W2OsIr [Pmm2, orthorhombic]; ML-r²SCAN (remark: without LO-TO splitting); top optical phonon 202 cm⁻¹
ordered Cd0.5Mg0.5Se [Cm, monoclinic]; ML-r²SCAN (remark: without LO-TO splitting); top optical phonon 288 cm⁻¹
LaBi3O6 [P-1, triclinic]; ML-r2SCANh (remark: without LO-TO splitting); top optical phonon 627 cm⁻¹
CaFeP4O12 [C2/c, monoclinic]; ML-r2SCAN+U (remark: without LO-TO splitting); top optical phonon 1329 cm⁻¹
FrNaTe [P4/nmm]; ML-r2SCAN+rVV10 (remark: without LO-TO splitting); top optical phonon 164 cm⁻¹
Pb4Se3TiO12 [Cm, monoclinic]; ML-r²SCAN (remark: without LO-TO splitting); top optical phonon 816 cm⁻¹
La11Pd21 [P4/mmm]; ML-r²SCAN (remark: without LO-TO splitting); top optical phonon 170 cm⁻¹
K3(CO3)2(C3) [Cmc21, orthorhombic]; ML-r²SCAN (remark: without LO-TO splitting); top optical phonon 1857 cm⁻¹
ordered CuBaSe1.5Te0.5 [C2, monoclinic]; ML-r²SCAN (remark: without LO-TO splitting); top optical phonon 225 cm⁻¹
NiTaO4 [I41md]; ML-r2SCAN+U (remark: without LO-TO splitting); top optical phonon 833 cm⁻¹
CoMnO2 [C2/m, monoclinic]; ML-r²SCAN (remark: without LO-TO splitting); top optical phonon 529 cm⁻¹
Ti2CN [R-3m, rhombohedral]; ML-r²SCAN (remark: without LO-TO splitting); top optical phonon 683 cm⁻¹
MnFeF6 [P-3, trigonal]; ML-r2SCAN+U (remark: without LO-TO splitting); top optical phonon 608 cm⁻¹
Y2GaSb6Pt5Au10 [I4mm, tetragonal]; ML-r²SCAN (remark: without LO-TO splitting); top optical phonon 210 cm⁻¹
NiMo2O7 [P21/c, monoclinic]; ML-r²SCAN (remark: without LO-TO splitting); top optical phonon 1001 cm⁻¹
Pb2Fe3VO8 [C2/m, monoclinic]; ML-r2SCAN+U (remark: without LO-TO splitting); top optical phonon 733 cm⁻¹